# A fitted model's guesses (not simulated directly)

When As2Te3(100) (C2/m) covered by ScPd3(100) (Pm-3m) is calculated with ML-r²SCAN+rVV10 with HSE06 band edges (remark: this method failed a lab check), the Ec − EF at the interface is 0.2 eV.
We ran ML-r²SCAN+rVV10 with HSE06 band edges on P4/mmm MnIr(112) on Fd-3m Bi2Sn2O7(110) (remark: this method failed a lab check) and found that its Ec − EF at the interface is 1.0 eV.
We ran ML-r²SCAN+rVV10 with HSE06 band edges on P63/mmc Ta2GaC(0001) on Pnma Ca2Sn(001) (remark: this method failed a lab check) and found that its Ec − EF at the interface is 0.3 eV.
We ran ML-r²SCAN+rVV10 with HSE06 band edges on Pm-3m MgPd(110) on F-43m CuI(110) (remark: this method failed a lab check) and found that its Ec − EF at the interface is 1.5 eV.
When In4Sn3O12(001) (P-1) covered by Ti2InN(0001) (P6_3/mmc), coincidence cell 2 is calculated with ML-r²SCAN+rVV10 with HSE06 band edges (remark: this method failed a lab check), the Ec − EF at the interface is -0.7 eV.
When I4/mmm WSi2(101) on Pmn21 AgCu2PS4(110) is calculated with ML-r²SCAN+rVV10 with HSE06 band edges (remark: this method failed a lab check), the Ec − EF at the interface is 1.5 eV.
We ran ML-r²SCAN+rVV10 with HSE06 band edges on Pm-3m HfIr3(100) on Pnma SrSnO3(010), fit 2 (remark: this method failed a lab check) and found that its Ec − EF at the interface is 0.3 eV.
We ran ML-r²SCAN+rVV10 with HSE06 band edges on RbCaF3(100) (Pm-3m) covered by Ti9Se2(010) (Pbam) (remark: this method failed a lab check) and found that its Ec − EF at the interface is 2.0 eV.
We ran ML-r²SCAN+rVV10 with HSE06 band edges on Sr3Ti2O7(001) (I4/mmm) covered by ThNi2(0001) (P6/mmm) (remark: this method failed a lab check) and found that its Ec − EF at the interface is 0.4 eV.
We ran ML-r²SCAN+rVV10 with HSE06 band edges on Bi2Se3(0001) (R-3m) covered by YPt2(110) (Fd-3m) (remark: this method failed a lab check) and found that its Ec − EF at the interface is -0.6 eV.
When P6322 Ni3N(10-11) on R-3m RbSmO2(10-14) is calculated with ML-r²SCAN+rVV10 with HSE06 band edges (remark: this method failed a lab check; 4f levels left out), the Ec − EF at the interface is 1.8 eV.
We ran ML-r²SCAN+rVV10 with HSE06 band edges on ZnSnSb2(110) (I-42d) covered by V3B4(001) (Immm) (remark: this method failed a lab check) and found that its Ec − EF at the interface is 0.3 eV.